Task: estimate the ML-DFT (r2SCAN) result for Ni/Ti site exchange in TiTaNi3 [C2/m] (charge: 0).
Answer: antisite pair formation energy (nearby sites) 1.43 eV

Task: estimate the ML-r2SCAN+rVV10 result for amorphous Hf45Al43La12 oxide (remark: a learned potential made the glass).
Answer: E 136 GPa

Task: estimate the ML-DFT (r2SCAN) result for TaCr5GaB5 [Cm].
Answer: modulus of elasticity in shear 181 GPa

Q: What does ML-DFT (PBEsol) give for silver nickelate [P6_3/mmc]?
A: The ρ(300 K) is 34.7 uOhm cm.

Q: What does ML-DFT (r2SCAN) give for Li2CuGa [F-43m]?
A: The ρ(300 K) is 7.2 uOhm cm.

Q: What does ML-DFT (r2SCAN) give for In25.4Zn14.4Ge2.5O57.6 glass (remark: a learned potential made the glass)?
A: The ε(0) is 14.8.

Q: What does ML-DFT (r2SCAN) give for the (101) surface plane of Nb6V3Rh3C2 [Imm2]?
A: The H adsorption energy (r2SCAN) is -1.14 eV.

Q: What does ML-r2SCAN+rVV10 give for the Ru(0001)/Ta2O5(111) interface (remark: this method failed a lab check)?
A: The work of separation W_sep is 1.50 J/m2.